## Rb2LiAsO4 (space group #36), T = 300 K
ML-DFT (r2SCAN) results
four phonon percent of heat carrying phonons scattering: 22.6

## BaCu2Al5 (space group #71)
ML-DFT (r2SCAN) results
unscreened plasma energy of free electrons: 4.84 eV

## ZrGe2O6 (space group #15), F_O, Δμ at the growth limit of lowest defect ΔH_f
ML-r2SCAN with HSE06 band edges results
remark: further charges may be stable
formation energy with Fermi level at valence band top (charge -1): 5.16 eV

## C9H13NO3 (space group #4)
ML-r2SCAN + spin-orbit coupling results
valence spin splitting: 0.01 meV